Approximate values: calculated results with some random noise added.

The approximate HSE 3D migration barrier for Pt_i migration in ordered zinc blende Si0.5Ge0.5 (charge state 0) is 0.3 eV.
If approximate r²SCAN is used for diffusion of the P_Si-Va_Si complex in 4H-SiC (charge state +1) (remark: The program warned of excitonic_instability at the lowest form or on the highest hop, so an electronic state may not be the lowest; At the highest saddle the closed shell isn't the lowest electronic state; If the spin changes on the way, to 2 unpaired electrons, the barrier in r2SCAN could be as low as 5.53 eV; If the spin changes on the way, to 2 unpaired electrons, the barrier in HSE06 could be as low as 6.24 eV), the resulting migration energy in the (0 0 1) plane is about 5.84 eV.
In approximate r²SCAN, the 3D migration barrier associated with Br migration by the interstitial mechanism in LaAlO3 (R-3c, rhombohedral, charge -1) is about 1.30 eV.
In this work, the 3D migration barrier for diffusion of the Ge_Zr-Va_Zr complex in rock salt ZrN at the approximate r²SCAN level is about 2.79 eV.
Here the 3D migration barrier for diffusion of the Ga_Si-Va_Si complex in Si (charge state 0, unpaired electrons: 1) is given by approximate r²SCAN as 1.02 eV.
With the approximate r²SCAN functional, the 3D migration barrier for Zr migration by the vacancy mechanism in Al (Fm-3m, fcc, on Al's site, paired with a vacancy of Al) works out to about 1.05 eV.
